Surrogate-model predictions

polar orthorhombic HfO₂, Fe hopping between interstitial positions, charge state +3; ML-predicted DFT-HSE06; migration barrier 3 eV